Neural-network predictions (not simulated directly).

With ML-DFT (r2SCAN), we obtain for monoclinic AgIrF4 (space group C2/m) a B/G ratio of 3.42. With ML-r²SCAN+rVV10, we obtain for tetragonal PbS2 (space group I4/mcm) a B/G ratio of 2.28. With ML-DFT (r2SCAN), we obtain for CaY3Mg4Sn8 (space group Cmcm) a B/G ratio of 2.00. Calculations on triclinic Gd2Mg2Sc3PtS11 (space group P-1) with ML-DFT (r2SCAN) yield a B/G ratio of 2.22. With ML-DFT (r2SCAN), we obtain for orthorhombic SrGaTe6Pd4Au (space group Pmma) a B/G ratio of 3.51. With ML-DFT (r2SCAN), we obtain for hexagonal Sc3Ta2Pt2Rh (space group P-62m) a B/G ratio of 3.07. With ML-DFT (r2SCAN), we obtain for cubic Nb6ClNi (space group Pm-3) a B/G ratio of 2.37. Calculations on tetragonal La2Au4InSi3 (space group P-4m2) with ML-DFT (r2SCAN) yield a B/G ratio of 2.55. Calculations on orthorhombic RhNiC2 (space group Amm2) with ML-DFT (r2SCAN) yield a B/G ratio of 2.45. Calculations on rhombohedral Ta2MoFe6 (space group R-3m) with ML-DFT (r2SCAN) yield a B/G ratio of 1.94. Calculations on monoclinic Ge(PO4)F (space group C2/c) with ML-r²SCAN+U yield a B/G ratio of 1.44. Calculations on Sr2ScRh4Sb3 (space group I4/mmm) with ML-DFT (r2SCAN) yield a B/G ratio of 2.58.